Within ML-r2SCAN with hybrid band edges, Mg$_{0.6}$Hf$_{0.4}$O$_{1.4}$ on a 4H-SiC substrate (remark: a learned potential made the glass; this method failed a lab check) is found to have a CBO (barrier for electrons) of 0.53 eV.

the a-SiO$_{2}$/a-HfO$_{2}$ interface with Ga–Yb oxide interlayer (cation ratio 50:50) was studied in ML-r2SCAN (remark: a learned potential made the glass; this method failed a lab check; the HfO2 is largely crystalline), where its shift in threshold voltage equals -0.069 V.